README: all listed values are machine-learned estimates of what the stated method would give and should not be cited as calculations or measurements. Some random noise has been added.

Checked the surrogate HSE06 pairing energy (isolated neutral defects minus neutral pair, positive if bound) for monolayer WSe2 containing substitutional N on the Se site and a single Ru adatom as nearest neighbours and got 2.5 eV.
If surrogate HSE06 is used for one Cr atom in an interstitial position with a single P atom replacing N as its nearest neighbour in orthorhombic Si2N2O, the resulting pair binding energy (neutral charge states, negative if unbound) is about 1.2 eV.
Within the surrogate HSE06 approximation, the association energy (energy released on pairing, with all species neutral) for a single Ga atom replacing Zn in the first coordination shell of Be at a site normally held by Zn in zinc-blende ZnTe takes the value 1.0 eV.
According to surrogate HSE06, the pair binding strength (energy by which the neutral pair lies below its separate neutral constituents) for Te on the N sublattice and a single Nb interstitial side by side in Si3N4 (P63/m) equals 0.05 eV.
The surrogate HSE06 functional places the pair stabilization energy (energy saved by combining two neutral defects into a neutral complex) for GaP containing interstitial Nb and Br on the P sublattice as nearest neighbours at 0.3 eV.
If you need the binding energy (energy released when two neutral defects form a neutral pair) for substitutional N on the Te site and the Bi-on-Te substitution in adjacent positions in the zinc-blende CdTe lattice, surrogate HSE06 gives about 0.07 eV.
With exchange and correlation described by surrogate HSE06, the pair stabilization energy (energy saved by combining two neutral defects into a neutral complex) for a vacancy on the Mo sublattice directly beside the Ga_Mo substitutional defect in monolayer MoS2 is about 0.83 eV.
In this work, the pair binding strength (energy by which the neutral pair lies below its separate neutral constituents) for the 1NN complex of substitutional Li on the Al site with the Bi_O substitutional defect in Al2O3 (C2/m) at the surrogate HSE06 level is about 5.5 eV.
